{"compound": "a-P64H21Si12O3 (mass density 2.420 g cm⁻³)", "method": "ML-r2SCAN+rVV10", "remark": "a learned potential made the glass", "formation energy per atom (E_form) [eV per atom]": 0.07}
{"compound": "amorphous ZrO2-doped Al2O3 (18.2 mol% ZrO2)", "method": "ML-r2SCAN+rVV10", "remark": "a learned potential made the glass", "formation energy per atom (E_form) [eV per atom]": -3.28}
{"compound": "a-S62Te24La14", "method": "ML-r2SCAN+rVV10", "remark": "a learned potential made the glass", "formation energy per atom (E_form) [eV per atom]": -0.43}
{"compound": "a-Pb0.78Ti0.22O1.13N0.06", "method": "ML-r2SCAN+rVV10", "remark": "a learned potential made the glass", "formation energy per atom (E_form) [eV per atom]": -1.81}
{"compound": "amorphous Ni76Y24 oxide", "method": "ML-r2SCAN+rVV10", "remark": "a learned potential made the glass", "formation energy per atom (E_form) [eV per atom]": -2.12}
{"compound": "a-Si0.41N0.12H0.47 (mass density 2.486 g cm⁻³)", "method": "ML-r2SCAN+rVV10", "remark": "a learned potential made the glass", "formation energy per atom (E_form) [eV per atom]": 0.00}
{"compound": "a-S60Ca24Te16", "method": "ML-r2SCAN+rVV10", "remark": "a learned potential made the glass", "formation energy per atom (E_form) [eV per atom]": -0.76}
{"compound": "a-HfO2-Al2O3-Nb2O5 (molar ratio 81.7:11.8:6.5)", "method": "ML-r2SCAN+rVV10", "remark": "a learned potential made the glass", "formation energy per atom (E_form) [eV per atom]": -3.53}